These calculated values have been blurred a little, so none is exact.

In the case of Li on Zn's site next to S on O's site in wurtzite ZnO (P63mc) (remark: Li_Zn–S_O(+5) can rearrange into a lower defect; Li_Zn–S_O(+5) may not be converged), the metastable transition level below conduction band (+5/+4) from approximate HSE is about 1.84 eV.
With the approximate r²SCAN functional, the segregation energy at the deepest site for Al in the Co matrix (T = 700 K) works out to -0.23 eV.
For a bilayer with HfSeS on top of WSeS (remark: this method failed a lab check: barrier for holes), the hole barrier from the lower sheet into the upper at the approximate r²SCAN+rVV10 with HSE06 band edges level of theory is 0.06 eV.
Turning to a crystalline W gate electrode on amorphous HfO<sub>2</sub> (remark: a learned potential made the glass), the approximate r²SCAN unrelaxed work of separation amounts to 2.13 J/m².
With approximate HSE06 with spin–orbit coupling, the hole barrier from the first layer into the second for the Hg<sub>0.3125</sub>Cd<sub>0.4375</sub>Mg<sub>0.25</sub>S/Mg<sub>0.8125</sub>Zn<sub>0.1875</sub>S heterojunction, strained to GaAs (001) is about 0.78 eV.
If approximate r²SCAN+rVV10 with HSE06 band edges is used for a bilayer with Sb<sub>2</sub>Te<sub>3</sub> on top of ZrSe<sub>3</sub>, the resulting electron barrier from the lower sheet into the upper is about 0.34 eV.
Here the binding energy (positive if they attract) (Fermi level at the conduction band's bottom) for Mg on Hf's site next to Nb on Hf's site in monoclinic HfO2 (P21/c) is given by approximate HSE as about -0.68 eV.
Applied to the (F<sub>i</sub>–O<sub>N</sub>) defect complex in hexagonal GaN (remark: F_i can rearrange into a lower defect), approximate HSE gives the binding energy (positive if they attract) (Fermi level at mid-gap) as about 1.1 eV.
The transition level below conduction band (+1/0) for Zn on Si's site next to Zn on Si's site in diamond cubic Si (Fd-3m), according to approximate HSE, is 1.51 eV.
This section concerns F on O's site next to Si on Y's site in cubic Y2O3 (Ia-3), whose metastable transition level above valence band (+1/0) in approximate r²SCAN is about 3.1 eV.
Evaluating the transition level above valence band (-2/-4) for the (Si<sub>N</sub>–Si<sub>N</sub>) defect complex in beta-Si<sub>3</sub>N<sub>4</sub> (remark: Si_N–Si_N(-4) may not be converged; some electrons of Si_N–Si_N(-4) may be the host's own) with approximate HSE gives 5.0 eV.
Modelling Pt in the Ir matrix (T = 450 K) with approximate r²SCAN, one finds that the segregation energy at the deepest site is -0.45 eV.
Note that the approximate HSE binding energy (positive if they attract) (Fermi level at the conduction band's bottom) for the (Ti<sub>Ga</sub>–Ge<sub>Ga</sub>) defect complex in beta-Ga<sub>2</sub>O<sub>3</sub> (C2/m) is 0.2 eV.
